Q: What does ML-r²SCAN with HSE06's shift give for a-Al-Ti-O-N (cation ratio Al:Ti = 71:29, N/(N+O) = 0.09) (remark: a learned potential made the glass; this method failed a lab check)?
A: The estimated Tauc gap is 4.03 eV.

Q: What does an ML model of a learned potential give for a-LaSiMgOx (La:Si:Mg = 44:31:25)?
A: The mass density (ρ) is 4.65 g/cm³.

Task: estimate the ML-r2SCAN meta-GGA result for BaCs2GeS4 (space group P3121).
Answer: average lattice thermal conductivity κ_L at 300 K without isotope scattering (Boltzmann transport equation, r2SCAN) 0.54 W/m-K

Q: What does ML-r2SCAN meta-GGA give for cubic Ba₂₃O₂₂(O₂)₂ (space group Im3̄m)?
A: The bulk modulus is 71 GPa.